These calculated values have been blurred a little, so none is exact.

We report the approximate hybrid DFT (HSE06) E_b (energy cost of separating the pair) for neutral pair from neutral constituents for the C_Si–Ge_Si pair in beta-silicon nitride as -0.3 eV.
For the In_Zn–In_Zn pair in B4 zinc oxide, the approximate hybrid DFT (HSE06) E_b (energy cost of separating the pair) for neutral pair from neutral constituents is -0.02 eV.
System: the C_O–Y_Hf pair in baddeleyite-type hafnium oxide; functional: approximate hybrid DFT (HSE06); E_b (energy cost of separating the pair) for neutral pair from neutral constituents: 3.32 eV.
What does approximate hybrid DFT (HSE06) give for the E_b (energy cost of separating the pair) for neutral pair from neutral constituents of the Mg_Si–Li_i pair in α-quartz silica (remark: the host may rearrange around Mg_Si(0))? 7.34 eV.
Checked the approximate hybrid DFT (HSE06) E_b (energy cost of separating the pair) for neutral pair from neutral constituents for the Ga_Zr–Ge_Zr pair in baddeleyite (zirconia) and got 0.81 eV.
For the E_b (energy cost of separating the pair) for neutral pair from neutral constituents of the In_Ga–V_Ga pair in zinc-blende gallium arsenide (F-43m) (remark: In_Ga–v_Ga can rearrange into a lower defect; v_Ga can rearrange into a lower defect), approximate hybrid DFT (HSE06) yields about 0.26 eV.
In the approximate hybrid DFT (HSE06) description of the Mg_Al–V_N pair in wurtzite aluminum nitride, the E_b (energy cost of separating the pair) for neutral pair from neutral constituents is about 4.80 eV.
If you need the E_b (energy cost of separating the pair) for neutral pair from neutral constituents for the As_Si–As_Si pair in low quartz (silica) (remark: the host may rearrange around As_Si–As_Si(0)), approximate hybrid DFT (HSE06) gives 2.47 eV.
Our approximate hybrid DFT (HSE06) estimate of the E_b (energy cost of separating the pair) for neutral pair from neutral constituents for the Cl_S–N_S pair in 2H-molybdenum disulfide (P63/mmc) is about 1.38 eV.
The approximate hybrid DFT (HSE06) value of the E_b (energy cost of separating the pair) for neutral pair from neutral constituents for the Ga_Al–H_i pair in wurtzite aluminum nitride (P63mc) is 0.09 eV.
The approximate hybrid DFT (HSE06) number for the E_b (energy cost of separating the pair) for neutral pair from neutral constituents of the C_O–F_O pair in beta-gallium oxide is 0.73 eV.
The table lists the approximate hybrid DFT (HSE06) E_b (energy cost of separating the pair) for neutral pair from neutral constituents for the Zr_Si–Li_i pair in alpha-quartz silica (P3221) as about 1.75 eV.
In the approximate hybrid DFT (HSE06) description of the La_Hf–V_O pair in monoclinic hafnium oxide, the E_b (energy cost of separating the pair) for neutral pair from neutral constituents is about 4.24 eV.
We consider the F_O–Na_Sr pair in tetragonal strontium titanate (I4/mcm) (remark: sensitive to the host's soft mode; the perfect host can distort, which the reference lacks), for which the approximate hybrid DFT (HSE06) E_b (energy cost of separating the pair) for neutral pair from neutral constituents is 2.67 eV.
Modelling F on O's site next to Ti on Mg's site in MgO (Fm-3m) with approximate hybrid DFT (HSE06), one finds that the E_b (energy cost of separating the pair) for neutral pair from neutral constituents is 0.52 eV.
For Mg on Ga's site next to interstitial H in wurtzite GaN (P63mc), we find the approximate hybrid DFT (HSE06) E_b (energy cost of separating the pair) for neutral pair from neutral constituents to be 4.24 eV.
